{"formula": "Ra5N3", "sg": "C2/m", "case": "(20-1) surface", "xc": "ML-r²SCAN", "E_vac − EF [eV]": 2.4}